According to an ML model of a dielectric-dependent hybrid + spin-orbit coupling, Sr0.5Pb0.5Zr0.75Ti0.25O3/Ca0.5Pb0.5Ge0.5Sn0.5O3 on PbSn0.5Ti0.5O3(001) (remark: this method failed a lab check) has a valence-band edge of Sr0.5Pb0.5Zr0.75Ti0.25O3 above that of Ca0.5Pb0.5Ge0.5Sn0.5O3 of 0.27 eV.
At the ML-r²SCAN+rVV10 with HSE06 band edges level, lithium replacing zinc in Zn2TeS (R3m, No. 160) (growth conditions giving the lowest defect formation energy) (remark: further charges may be stable) shows an E_form (EF at midgap) of -0.25 eV.
At the ML-DFT-r2SCAN level, a Zr4Ti3O2(110) slab (P4_2nm, No. 102) shows a DFT-r2SCAN CO adsorption energy of -3.68 eV.
At the ML-r²SCAN+rVV10 level, the (102) surface of Ba2HoCl7 (P21/c) (from the bulk band edges) (remark: 4f levels left out) shows a VBM depth below vacuum of 7.65 eV.
According to ML-DFT-r2SCAN, Sn3Cd (C2/m, No. 12) has a formation energy per atom of 0.11 eV atom⁻¹.
At the ML-DFT-r2SCAN level, Cu4Hf5Os2Sc (Amm2, No. 38) shows a bulk modulus K of 150 GPa.
At the ML-DFT-PBEsol level, titanium(III) nitride (P6_3/mmc, No. 194) shows a formation energy per atom of -1.89 eV atom⁻¹.
According to ML-DFT-r2SCAN, V3FeSn12 (P4/mmm, No. 123) has an estimated energy band gap of 0.00 eV.
According to an ML model of a dielectric-dependent hybrid + spin-orbit coupling, KNbO3/NaTa0.25Sb0.75O3 on LaScO3(001) (remark: this method failed a lab check) has a valence-band edge of KNbO3 above that of NaTa0.25Sb0.75O3 of 0.53 eV.
At the ML-r²SCAN with HSE06's shift level, amorphous Ge35As19Te9Se37 (remark: a learned potential made the glass; this method failed a lab check) shows an estimated optical band gap Eg from the Tauc plot of 0.90 eV.
At the ML-DFT-r2SCAN level, TiMn3 (Pm-3m, No. 221) shows a resistivity ρ at 300 K of 28.0 μΩ cm.
At the ML-DFT-HSE06 level, the (010) surface of Tl2GeO4 (Ama2) (from the bulk band edges) shows a VBM depth below vacuum of 6.44 eV.